Estimates, from a fitted model

# ML-estimated band gap [eV]; ML-estimated formation enthalpy [eV/atom]
CsPbBr1.84Cl1.16 = 2.54, -1.52
Si₀.₄₂Ge₀.₅₈ = 0.98, -0.03
monoclinic Cu₀.₅Ag₀.₅P₂ (P2₁/c) = 1.32, -0.13
Cs0.2K1.8Y2Te5 = 1.02, -1.38
Ta2IrO7 = 1.54, -2.36
Cd₃Si₃MoN₈ = 2.74, -0.57
CrRb₂TeO₆ = 2.06, -1.84
CuTi₂Rb₂Sc₃Se₈ = 0.70, -1.56
GaAs0.53Sb0.47 (F-43m) = 0.77, -0.30
SrH6SiO6 (P21/c) = 6.61, -1.90
Tb4GaAsSe9 = 1.54, -1.54
GaAs₀.₉N₀.₁ = 1.13, -0.38
SiSSe₀.₇₅Te₀.₂₅ = 2.42, -0.64
Bi₂Te₂.₂Se₀.₈ = 0.24, -0.19
Sb₀.₆Bi₀.₄MoO₅ = 2.67, -1.75
K1.25Bi7.25Pb3.5S1.5Se13.5 = 0.47, -0.45
Fe₁.₉₁Co₀.₀₉O₃ = 2.11, -1.69
K0.94Rb0.06MgSb = 1.02, -0.67
Cs0.97Tl0.03HoZnTe3 = 1.72, -1.23
Co2.07Al0.93O4 = 2.40, -2.05
Ti₂Gd₂Se₂O₅ = 1.17, -3.07
In₄I₃BrO₄ = 2.53, -1.36
Sb₈Mg₁.₈Pb₇.₂S₂₁ = 1.42, -0.49
BaFe₆S₁₃Sr₃ = 0.63, -1.20
monoclinic HoV₀.₀₈Nb₀.₉₂O₄ (C2/c) = 4.55, -3.43
Ca2NiOs0.4Re0.6O6 (P21/c) = 0.80, -2.29
Lu₁.₅Gd₀.₅Cu₂O₅ = 2.10, -2.51
Ca₀.₈Sr₀.₂Al₂Si₂O₈ = 7.28, -3.39
Cu₀.₀₆₄Ag₀.₂₅₆Bi₂Se₃ = 0.64, -0.31
orthorhombic MgSbCl₅.₈₈Br₀.₁₂H₂O (Imma) = 3.31, -1.26
monoclinic SiSe₂O₆ (P2₁/c) = 5.73, -1.57
RbScTe₂O₆ = 3.92, -2.03